Output of a DFT surrogate for known or invented materials (not simulated directly):

1. Fr3KTe4O8F4 (Pnma): ML-r2SCAN shifted to the HSE06 gap double refraction at long wavelengths 0.066
2. lithium strontium tin chloride (Li$_{2}$SrSnCl$_{6}$) (R3): ML-r2SCAN shifted to the HSE06 gap + spin-orbit coupling double refraction at long wavelengths 0.0246